| Crystal | Space group | System | Theory | Remark | Result |
|---|---|---|---|---|---|
| amorphous Si96Al4 oxynitride with 63% N | - | - | ML-r2SCAN | a learned potential made the glass | low-frequency dielectric constant 7.0 |
| a-Ge–Si–S (15 at.% Ge, 16 at.% Si and 69 at.% S) | - | - | ML-HSE06 | a learned potential made the glass | predicted band gap excluding tail states 3.3 eV |
| a-Zr–Sn–H (63 at.% Zr, 16 at.% Sn and 21 at.% H, density 1.552 g/cm³) | - | - | ML-r2SCAN+rVV10 | a learned potential made the glass | formation energy per atom -0.4 eV per atom |
| Ca3ZrGe2O9 | No. 14 | Zr_Ge center | ML-r2SCAN with HSE06 band edges | further charges may be stable | (0/-1) acceptor level above the valence band 5.4 eV |
| calcium stannate/LaGa0.25Sc0.75O3, coherently strained to (001)-oriented NaNbO3 | - | - | an ML model of a dielectric-dependent hybrid with spin–orbit coupling | this method failed a lab check | valence band offset ΔEv (positive if lower in the second layer) -0.9 eV |
| C6H15ClN2S | P-1 | (-111) surface | ML-r2SCAN+rVV10 | - | IP 5.5 eV |
| ScSn2–4H-SiC(000-1) interface | - | - | ML-r2SCAN | - | specific interface energy γi 1.2 J/m^2 |
| CaThBi2 | No. 123 | - | ML-r2SCAN | - | predicted energy gap 0.0 eV |
| AlNbO4 | No. 15 | O vacancy diffusion, ion charge: -2, path: the easiest | ML-r2SCAN on a learned potential's paths | - | migration barrier Em 0.8 eV |
| BeAg2SnTe2S2 | I-4 | - | ML-HSE06+D3 | - | ΔEf -0.4 eV per atom |
| AgHg2BS4 | Pmn21 | F on S's site, in the growth that favours it most | ML-r2SCAN with HSE06 band edges | further charges may be stable | defect formation energy with EF halfway between the VBM and CBM 0.5 eV |
| Hf | P6/mmm | dilute Bi solute | ML-r2SCAN | - | solution enthalpy referenced to the pure solute element -0.1 eV |